Estimated by a model fitted to DFT

We ran ML-predicted hybrid DFT (HSE06) on a pair made of an iron dopant on an aluminum site and a silicon dopant on an aluminum site in alpha-aluminium oxide (remark: shallow levels aren't counted) and found that its transition level below conduction band (+1/0) is 4.39 eV. We ran ML-hybrid DFT (HSE06) on Be on C's site next to Pd on Si's site in 4H-SiC (space group P63mc) (remark: shallow levels aren't counted) and found that its transition level above valence band (+1/0) is 0.5 eV. When a pair made of an aluminum dopant on a zirconium site and a tellurium dopant on an oxygen site in monoclinic zirconium oxide is calculated with ML-estimated hybrid DFT (HSE06) (remark: shallow levels aren't counted), the transition level above valence band (+5/+3) is 1.07 eV. We ran ML-predicted hybrid DFT (HSE06) on diffusion of gallium-site scandium via gallium vacancies in gallium(III) antimonide (GaSb) (space group F-43m, #216) (zinc-blende, charge state -3) and found that its migration barrier is 1.94 eV. We ran estimated hybrid DFT (HSE06) on Se on O's site next to interstitial Ni in β-Ga2O3 (space group C2/m) and found that its binding energy (positive if they attract) (Se_O(0) + Ni_i(+2) → Se_O–Ni_i(+2)) is 0.2 eV. When a pair made of a carbon dopant on a hafnium site and a silicon dopant on a hafnium site in monoclinic hafnium dioxide (space group P21/c, #14) is calculated with estimated hybrid DFT (HSE06) (remark: shallow levels aren't counted), the transition level above valence band (-2/-3) is 4.89 eV. When a pair made of an iron dopant on a zinc site and a tantalum dopant on a zinc site in indium gallium zinc oxide (InGaZnO4) (space group P2/m, #10) (alloy in an ordered configuration) is calculated with estimated hybrid DFT (HSE06), the binding energy (positive if they attract) (Fe_Zn(+1) + Ta_Zn(+3) → Fe_Zn–Ta_Zn(+4)) is -0.8 eV. We ran surrogate hybrid DFT (HSE06) on a pair made of copper at an interstitial site and an oxygen interstitial in α-quartz silicon(IV) oxide (remark: shallow levels aren't counted) and found that its transition level above valence band (+2/+1) is 0.74 eV. We ran surrogate hybrid DFT (HSE06) on a pair made of a barium dopant on a silicon site and an oxygen vacancy in disilicon dinitride oxide (Si2N2O) (space group Cmc21, #36) and found that its binding energy (positive if they attract) (Fermi level at the valence band's top) is 3.05 eV. When a pair made of gold at a substitutional site and beryllium at a substitutional site in c-elemental silicon is calculated with estimated hybrid DFT (HSE06), the binding energy (positive if they attract) (between neutral defects) is 1.84 eV. We ran ML-predicted DFT (r2SCAN) on S migration by the vacancy mechanism in ZrSiO4 (space group I41/amd) (zircon-type, on O's site, paired with a vacancy of O, charge +2) and found that its migration barrier is 2.36 eV. When a pair made of a germanium dopant on a silicon site and lithium at an interstitial site in β-trisilicon tetranitride is calculated with surrogate hybrid DFT (HSE06), the binding energy (positive if they attract) (between neutral defects) is 0.77 eV. When a pair made of a carbon dopant on a copper site and a magnesium dopant on a copper site in cuprite (dicopper oxide) is calculated with estimated hybrid DFT (HSE06), the binding energy (positive if they attract) (C_Cu(0) + Mg_Cu(+1) → C_Cu–Mg_Cu(+1)) is 0.74 eV. When a pair made of an indium dopant on a boron site and a tantalum dopant on a boron site in hexagonal boron nitride is calculated with surrogate hybrid DFT (HSE06), the binding energy (positive if they attract) (In_B(0) + Ta_B(+1) → In_B–Ta_B(+1)) is 0.69 eV. We ran ML-hybrid DFT (HSE06) on a pair made of silicon at a substitutional site and a carbon interstitial in carbon (C) (space group Fd-3m, #227) and found that its binding energy (positive if they attract) (Si_C(0) + C_i(-2) → Si_C–C_i(-2)) is 2.79 eV. We ran ML-hybrid DFT (HSE06) on a pair made of a fluorine dopant on an oxygen site and a manganese dopant on a hafnium site in hafnon (hafnium(IV) silicate) (remark: shallow levels aren't counted) and found that its transition level above valence band (+2/+1) is 0.69 eV.